Estimated by a model fitted to DFT

surrogate r2SCAN gives Ca on the C site paired with a C vacancy carrying total charge +2 in SiC in F-43m (3C) a hopping barrier for long-range diffusion of 5.13 eV.